Machine-learning estimates, not calculations

Crystal	Symmetry	Case	Functional	Remark	Result
corundum aluminium oxide	R-3c	diffusion of oxygen-site bromine via oxygen vacancies, +3 charge state	ML-DFT-HSE06	-	migration barrier 2.41 eV
Si	Fd-3m	vanadium migration by the vacancy mechanism, diamond-cubic, on Si's site, paired with a vacancy of Si, charge -1	ML-predicted DFT-r2SCAN	-	migration barrier 1.6 eV
anatase titania	I41/amd	interstitial lutetium (Lu_i) diffusion, +3 charge state	ML-DFT-r2SCAN	-	migration barrier 1.45 eV
hexagonal lanthanum(III) oxide	-	oxygen-site carbon complexed with lanthanum-site calcium (CO–CaLa)	estimated DFT-HSE06	shallow levels aren't counted	ε(5+/3+) − Ev 2.67 eV
HfO2 (hafnium dioxide)	Pca21	oxygen-site silicon complexed with interstitial cobalt (Si_O–Co_i)	ML-DFT-HSE06	shallow levels aren't counted	ε(2+/+) − Ev 2.72 eV
wurtzite beryllia	-	beryllium-site lutetium complexed with interstitial potassium (Lu_Be–K_i)	ML-estimated DFT-HSE06	-	association energy for Lu_Be′ + K_i^{×} -> (Lu_Be–K_i)′ (energy released on pairing) 2.21 eV
HfZrO4 (HZO)	Pc	oxygen-site phosphorus complexed with zirconium-site yttrium (PO–YZr), long-range-ordered alloy	ML-predicted DFT-HSE06	-	association energy for P_O^{•••••••} + Y_Zr′ -> (P_O–Y_Zr)^{••••••} (energy released on pairing) 1.37 eV
rutile SnO2	P42/mnm	Al on Sn's site next to interstitial K	surrogate DFT-HSE06	-	association energy for Al_Sn^{×} + K_i^{•} -> (Al_Sn–K_i)^{•} (energy released on pairing) 0.41 eV